These calculated values have been blurred a little, so none is exact

compound & space group & case & theory & remark & result \\
\hline
baddeleyite (ZrO$_2$) & - & C on the O site adjacent to an O vacancy (CO–VO) & approximate HSE06 & - & binding energy (positive if they attract) (between neutral defects) 3.09 eV \\
monoclinic HfO$_2$ & P2$_1$/c & Ba on the Hf site adjacent to W on the Hf site (BaHf–WHf) & approximate HSE06 & some electrons of Ba_Hf–W_Hf(-3) may be the host's own & binding energy (positive if they attract) (Ba_Hf(-2) + W_Hf(-1) → Ba_Hf–W_Hf(-3)) 0.17 eV \\
HfZrO4 & Pc & Ta on Hf's site next to Y on Hf's site, an ordered alloy & approximate HSE06 & - & binding energy (positive if they attract) (between neutral defects) 4.07 eV \\
alpha-quartz SiO$_2$ & P3$_2$21 & Al on the Si site adjacent to a Na interstitial defect (Al$_{Si}$–Na$_{i}$) & approximate HSE06 & - & transition level above valence band (+1/0) 0.54 eV \\
monoclinic InGaZnO$_4$ & P2/m & Al on the Ga site adjacent to a Zn vacancy (AlGa–VZn), compositionally ordered alloy & approximate HSE06 & Al_Ga–v_Zn can rearrange into a lower defect & binding energy (positive if they attract) (Fermi level at the conduction band's bottom) -0.02 eV \\
zircon-type HfSiO$_4$ & - & antisite Si on the Hf sublattice adjacent to a H interstitial defect (Si$_{Hf}$–H$_{i}$) & approximate HSE06 & the host may rearrange around Si_Hf(+2) & binding energy (positive if they attract) (Fermi level at the valence band's top) 0.76 eV \\
wurtzite GaN & P6$_3$mc & C on the N site adjacent to a N vacancy (CN–VN) & approximate HSE06 & - & binding energy (positive if they attract) (C_N(0) + v_N(+2) → C_N–v_N(+2)) 1.05 eV \\
Al2O3 & C2/m & Zr migration by the interstitial mechanism, θ-phase, charge +4 & approximate r2SCAN & r2SCAN's barrier changed by +0.51 eV from the smaller supercell to the larger, so it may not be converged in the cell's size; In r2SCAN a form with the displaced host atom further from the guest, or the host further rearranged, lies up to 0.3 eV below the lowest compact form & migration barrier (along [0 1 0]) 2.43 eV \\
orthorhombic Si$_2$N$_2$O & Cmc2$_1$ & Ga$_{i}$ diffusion, orthorhombic, charge state +1 & approximate r2SCAN & - & migration barrier (along [0 0 1]) 0.22 eV \\
diamond cubic Si & Fd$\bar{3}$m & Al at a substitutional site adjacent to Au at a substitutional site (AlSi–AuSi) & approximate HSE06 & - & transition level above valence band (-1/-2) 1.4 eV \\
rutile GeO$_2$ & P4$_2$/mnm & Si on the Ge site adjacent to an O vacancy (SiGe–VO) & approximate HSE06 & - & binding energy (positive if they attract) (Si_Ge(0) + v_O(+2) → Si_Ge–v_O(+2)) -0.36 eV \\
4H-SiC & - & carbon divacancy (VC–VC) & approximate HSE06 & - & transition level above valence band (-1/-2) 3.06 eV \\
wurtzite AlN & P6$_3$mc & Be on the Al site adjacent to Mg on the Al site (BeAl–MgAl) & approximate HSE06 & - & transition level above valence band (-1/-2) 1.97 eV \\
C & Fd-3m & B on C's site next to O on C's site & approximate HSE06 & - & binding energy (positive if they attract) (between neutral defects) 4.72 eV \\
bixbyite In$_2$O$_3$ & - & Mo on the In site (MoIn) & approximate HSE06 & - & transition level above valence band (+3/+2) 1.82 eV \\
hexagonal La$_2$O$_3$ & - & Al on the La site adjacent to Ge on the La site (AlLa–GeLa) & approximate HSE06 & - & binding energy (positive if they attract) (Al_La(0) + Ge_La(+1) → Al_La–Ge_La(+1)) -0.39 eV \\
zinc-blende GaAs & F-43m & Cu on Ga's site next to Ga on As's site & approximate HSE06 & Cu_Ga–Ga_As can rearrange into a lower defect & binding energy (positive if they attract) (Cu_Ga(-1) + Ga_As(-1) → Cu_Ga–Ga_As(-2)) 1.04 eV \\